Machine-learning estimates, not calculations

With estimated r2SCAN+rVV10, we obtain for C2/c zirconium molybdate (20-1) deposited on P-6m2 gallium selenide (0001) a separation work of 0.25 J/m².
Calculations on P63/mmc ruthenium(0001) deposited on Fm-3m Co2MnGe(110) with estimated r2SCAN+rVV10 yield a separation work of 4.8 J/m².
Calculations on I4/mcm copper dialuminide (101) deposited on P4/mmm iron platinum (101) with estimated r2SCAN+rVV10 yield a separation work of 3.52 J/m².
Calculations on P63/mmc V2AlC(0001) on Fm-3m Pb(111) with estimated r2SCAN+rVV10 yield a separation work of 2.75 J/m².
With estimated r2SCAN+rVV10, we obtain for rhenium(0001) on top of zinc fluoride (110) (remark: this method failed a lab check: a work of adhesion's change between two substrates) an ideal work of separation (W_sep) of 0.84 J/m².
With estimated r2SCAN+rVV10, we obtain for Fm-3m platinum(111) deposited on Pm-3m FeNi3(111) a separation work of 4.56 J/m².
With estimated r2SCAN+rVV10, we obtain for I4/mcm Cr5B3(001) deposited on Fm-3m LaMg3(100) a separation work of 3.12 J/m².
Calculations on P-31m Ta2N(10-10) on P63/mmc Mg(10-10) with estimated r2SCAN+rVV10 yield a separation work of 2.71 J/m².
Calculations on Fd-3m LaNi2(100) on Fm-3m Xe(111) with estimated r2SCAN+rVV10 (remark: this method failed a lab check: work of separation) yield a separation work of 0.21 J/m².
With estimated r2SCAN+rVV10, we obtain for P63/mmc thulium(10-11) deposited on I4/mmm SrGa4(112) a separation work of 2.31 J/m².
Calculations on Pbca hafnium oxide (010) deposited on P2/c magnesium tungstate (110) with estimated r2SCAN+rVV10 yield a separation work of 1.85 J/m².
Calculations on P63/mmc tantalum disulfide (0001) deposited on Im-3m niobium(110) with estimated r2SCAN+rVV10 yield a separation work of 2.95 J/m².
With estimated r2SCAN+rVV10, we obtain for Fm-3m Rh(111) on P63/mmc Ti2GaN(0001) a separation work of 6.3 J/m².
Calculations on R-3m Pt3Te4(0001) deposited on P63/mmc nickel antimonide (10-10) with estimated r2SCAN+rVV10 yield a separation work of 0.55 J/m².
Calculations on I4/m Nb5Se4(110) deposited on Im-3m lithium(100) with estimated r2SCAN+rVV10 yield a separation work of 1.29 J/m².
Calculations on Aem2 Ta3S2(010) deposited on C2/c strontium germanate (11-1) with estimated r2SCAN+rVV10 (remark: this method failed a lab check: work of separation) yield a separation work of 0.47 J/m².
With estimated r2SCAN+rVV10, we obtain for Pm-3m Ti3InN(111) on Pm-3m NiAl(111) a separation work of 3.78 J/m².
With estimated r2SCAN+rVV10, we obtain for Pnma SrZnO2(001) on Fm-3m Rb2Se(111) a separation work of 0.41 J/m².
Calculations on Fm-3m sodium chloride (110) deposited on Cmce Bi2TeO6(010) with estimated r2SCAN+rVV10 yield a separation work of 0.69 J/m².
With estimated r2SCAN+rVV10, we obtain for Pm-3m HoRh(110) on Cmcm YGe(111) a separation work of 2.46 J/m².
With estimated r2SCAN+rVV10, we obtain for F-43m CdTe(100) on I4/mmm Ca4Sb2O(001) a separation work of 0.7 J/m².
With estimated r2SCAN+rVV10, we obtain for P4/mmm PdHg(101) deposited on Pnma dicalcium silicide (100) (remark: this method failed a lab check: work of separation) a separation work of 1.44 J/m².
Calculations on F-43m gallium antimonide (110) deposited on F-43m boron nitride (110) with estimated r2SCAN+rVV10 yield a separation work of 0.31 J/m².
With estimated r2SCAN+rVV10, we obtain for Pm-3m TmMg(100) deposited on P-3m1 dititanium oxide (0001) a separation work of 3.37 J/m².
With estimated r2SCAN+rVV10, we obtain for Pm-3m LaCd(110) deposited on P6/mmm yttrium disilicide (11-20) a separation work of 1.84 J/m².
With estimated r2SCAN+rVV10, we obtain for Ni(111) on CdF2(111) (fluorite structure) (remark: this method failed a lab check: a work of adhesion's change between two substrates) an ideal work of separation (W_sep) of 0.92 J/m².
Calculations on P-3m1 Sc2C(0001) on P63/mmc Nb4AlC3(0001) with estimated r2SCAN+rVV10 yield a separation work of 3.37 J/m².
With estimated r2SCAN+rVV10, we obtain for Fm-3m gold(100) deposited on Pnma iridium monosilicide (101) a separation work of 2.72 J/m².
With estimated r2SCAN+rVV10, we obtain for Cmcm CaPtO3(001) deposited on P63/mmc scandium oxysulfide (0001) a separation work of 1.06 J/m².
With estimated r2SCAN+rVV10, we obtain for P-421c Pd4Se(100) deposited on P-6m2 tungsten carbide (11-20) a separation work of 4.61 J/m².
With estimated r2SCAN+rVV10, we obtain for P-3m1 titanium diselenide (0001) deposited on P-3m1 SrMg2N2(0001) (remark: this method failed a lab check: work of separation) a separation work of 0.89 J/m².
With estimated r2SCAN+rVV10, we obtain for P63/mmc strontium(0001) deposited on Fm-3m potassium oxide (111) (remark: this method failed a lab check: work of separation) a separation work of 0.53 J/m².